Machine-learning estimates, not calculations

ZnO (zinc oxide), complex of a fluorine atom occupying an oxygen lattice site and a nitrogen atom occupying an oxygen lattice site by ML-estimated HSE06 => association energy for Fermi level in the middle of the gap (energy cost of separating the pair) 0.45 eV
monoclinic gallium oxide, complex of a zirconium atom occupying a gallium lattice site and a chlorine interstitial by estimated HSE06 => association energy for neutral defects (energy cost of separating the pair) 1.51 eV
zinc-blende GaP (F-43m), Sc on Ga's site next to interstitial Cl by surrogate HSE06 => association energy for (Sc_Ga–Clᵢ)⁰ from Sc_Ga⁰ + Clᵢ⁰ (energy cost of separating the pair) 0.43 eV
diamond (carbon), complex of a substitutional silver impurity and a substitutional bromine impurity by ML-HSE06 => association energy for (Ag_C–Br_C)⁰ from Ag_C¹⁻ + Br_C¹⁺ (energy cost of separating the pair) 5.39 eV